All values below are estimates from a machine-learned model of what the named method would give, not calculations or measurements. Some random noise has been added.

For an interface between V3B2 and Si(001) containing Pd at an interstitial site (remark: an idealized interface), the bulk-to-interface segregation energy at the ML-r2SCAN level of theory is -2.3 eV.
Based on ML-r2SCAN, the bulk-to-interface transfer energy (dopant energy at the best interface site minus that in the semiconductor) for S at a site normally held by Ge at the interface of Ge(111) with an overlayer of Yb3Ge5 (remark: an idealized interface) is estimated at about -1.7 eV.
In ML-r2SCAN, the segregation energy (energy change on moving the dopant from inside the semiconductor to its most stable interface site) associated with Be substituting for Si at an interface site in the LaGe/Si(110) stack (remark: an idealized interface) is about -2.7 eV.
We consider Bi at a site normally held by Si at the interface that SiGe(001) forms with V3Ge (remark: an idealized interface), for which the ML-r2SCAN best-site segregation energy is -1.9 eV.
We consider one Sn atom in place of a host Si atom at the interface between Hf5Ge3 and Si(111) (remark: an idealized interface), for which the ML-r2SCAN interface segregation energy (lowest-energy interface site minus semiconductor bulk site) is -0.37 eV.
Estimated bulk-to-interface segregation energy for a single Ru interstitial at an interface site in the Rh/Si(111) stack (remark: an idealized interface) (ML-r2SCAN): -2.7 eV.
Checked the ML-r2SCAN segregation energy for one Na atom in an interstitial position at the junction of amorphous Zr0.9Al0.1O1.95 and Si(001) (remark: an idealized interface; a learned potential made the glass) and got about -3.13 eV.
Entry for a substitutional Sb atom at the junction of Lu and Si(110) (remark: an idealized interface): ML-r2SCAN interface segregation energy (referenced to the dopant inside the semiconductor, negative if the best interface site attracts it) = -1.5 eV.
For reference, the ML-r2SCAN dopant segregation energy (best interface site relative to the semiconductor interior, negative if the interface is preferred) for S occupying one Si site sitting between the Nb4N5 film and the Si(001) surface (remark: an idealized interface) is about -1.7 eV.
We consider the S-on-Si substitution at the interface of TiGe2 on Si(111) (remark: an idealized interface), for which the ML-r2SCAN interface segregation energy is -1.8 eV.
The ML-r2SCAN number for the interfacial dopant segregation energy of the Bi-on-Si substitution at an interface site in the NbGe2/SiGe(110) stack (remark: an idealized interface) is about -1.4 eV.
The ML-r2SCAN number for the dopant segregation energy (positive if the dopant prefers the semiconductor interior to every interface site) of the Pd/SiGe(001) heterointerface hosting the Li_i defect (remark: an idealized interface) is about -0.6 eV.
The interfacial dopant segregation energy for an interstitial Co atom at the interface of Mg2La on Si(111) (remark: an idealized interface), according to ML-r2SCAN, is -2.7 eV.
Next is interstitial Fe at the junction of NiSi2 (fluorite type) and Ge(110) (remark: an idealized interface), where ML-r2SCAN puts the segregation energy (final minus initial energy as the dopant leaves the semiconductor interior for the best interface site) at -3.21 eV.
Using ML-r2SCAN, we find that the interfacial dopant segregation energy for Ru (hcp) on Ge(111) with Se on the Ge sublattice at the interface (remark: an idealized interface) is about -2.48 eV.
What does ML-r2SCAN give for the interface segregation energy (lowest-energy interface site minus semiconductor bulk site) of the Ga/SiGe(001) interface with the Be_Si substitutional defect (remark: an idealized interface)? about -0.3 eV.
The predicted segregation energy (dopant energy at the best interface site minus that inside the semiconductor) for an interstitial Zn atom at the interface that Si(001) forms with Ni5Ga3 (remark: an idealized interface), using ML-r2SCAN, is -1.7 eV.
